Approximate values from a learned model for real and hypothetical materials (not calculations):

formula; space group; functional; remark; result
Ni2MnBi3(PO4)6; P1; ML-hybrid DFT (HSE06); -; predicted band gap 2.21 eV
cesium thallium iodide (Cs3TlI4); R-3m; ML-DFT (r2SCAN); -; formation energy -1.50 eV per atom
strontium zinc platinum oxide (SrZnPt2O6); C2/c; ML-DFT (r2SCAN); -; hole mass 2.92 m_e
TiN(001) coating on TiSi2(111) (C54 structure); -; ML-r2SCAN+rVV10; this method failed a lab check; work of separation 1.44 J/m²